ML-r²SCANh gives the barium bismuth oxide BaBi2O4 (C2/c) a static dielectric constant of 14.3. ML-DFT-HSE06 predicts that a-Se57Ga29As14 (remark: a learned potential made the glass) has an estimated gap without tail states of 2.34 eV. ML-DFT-r2SCAN predicts that the magnesium aluminum molybdenum oxide MgAlMoO4 (P-4m2) has an electronic permittivity by r2SCAN of 4.05. ML-DFT-r2SCAN predicts that MoMnSb (F-43m) has an estimated band gap of 0.00 eV. ML-r²SCAN+rVV10 predicts that a-SnO2-Ga2O3-HfO2-SiO2 (molar ratio 67.4:10.5:13.3:8.8) (remark: a learned potential made the glass) has a Young's modulus of 126 GPa. ML-r²SCANh predicts that Al2 Ba4 O12 S1 Y1 (P-1) has an estimated band gap of 1.88 eV. ML-r²SCAN with hybrid band edges predicts that an amorphous Hf0.6Sc0.4O1.8/ML tungsten disulfide stack (remark: a learned potential made the glass; this method failed a lab check) has an electron barrier of 2.11 eV. ML-r²SCAN+rVV10 predicts that a-In2O3-Ta2O5-HfO2 (molar ratio 49.1:32.7:18.2) (remark: a learned potential made the glass) has a Young's modulus of 107 GPa.